Surrogate-model predictions

[ML-r2SCAN+rVV10] R-3m CaGa2As2(10-14) on R-3m Ba2PCl(0001): work of separation = 0.5 J m-2
[ML-r2SCAN+rVV10] P4/nmm PrSF(001) on Pm-3m PbTiO3(100): work of separation = 1.2 J m-2
[ML-r2SCAN+rVV10] Cmcm TiSi2(010) on P6/mmm YCo5(0001): work of separation = 4.3 J m-2
[ML-r2SCAN+rVV10] cubic GeTe(111) covered by orthorhombic PtSi(011) (remark: this method failed a lab check: work of separation): work of separation = 0.9 J m-2
[ML-r2SCAN+rVV10] tetragonal TiAl(101) covered by hexagonal Hf(10-10): work of separation = 3.7 J m-2
[ML-r2SCAN+rVV10] perovskite GdGaO3(001) covered by cubic ZnS(110): work of separation = 1.4 J m-2
[ML-r2SCAN+rVV10] tetragonal LuPO4(100) covered by hexagonal Ti(10-10) (remark: this method failed a lab check: work of separation): work of separation = 1.5 J m-2
[ML-r2SCAN+rVV10] cubic GaP(111)A covered by hexagonal Zr5Ge3(0001) (remark: this method failed a lab check: work of separation): work of separation = 2.8 J m-2
[ML-r2SCAN+rVV10] TiAl(101) on a lithium niobate-structured LiTaO3(11−20) substrate (remark: this method failed a lab check: a work of adhesion's change between two substrates): work of separation = 2.1 J m-2
[ML-r2SCAN+rVV10] rhombohedral Ga2O3(0001) covered by trigonal AlPO4(0001): work of separation = 2.2 J m-2
[ML-r2SCAN+rVV10] cubic ScPt3(111) covered by cubic V3Sb(110): work of separation = 4.7 J m-2
[ML-r2SCAN+rVV10] Fm-3m YP(100) on Im-3m K(100): work of separation = 0.4 J m-2
[ML-r2SCAN+rVV10] Fm-3m LaSe(100) on Pa-3 RuTe2(100) (remark: this method failed a lab check: work of separation): work of separation = 1.3 J m-2
[ML-r2SCAN+rVV10] fcc Pb(100) covered by cubic Ni3Ge(111): work of separation = 1.9 J m-2
[ML-r2SCAN+rVV10] MoSi2-type TaNi2(110) covered by cubic TbHg(111): work of separation = 3.1 J m-2
[ML-r2SCAN+rVV10] Pm-3m CuAu3(111) on Pnnm CrB4(001): work of separation = 2.8 J m-2